Crystal, Symmetry, Functional, Drude plasma energy (maximum over directions) [eV]
Ba2CPd3As4, P-4m2, ML-DFT-r2SCAN, 4.31
Sc9Ga2Sb, P4/mmm, ML-DFT-r2SCAN, 2.58
Yb4In26Cu9Au3, C2/m, ML-DFT-r2SCAN, 4.93
TiCrIn6, P4/mmm, ML-DFT-r2SCAN, 4.26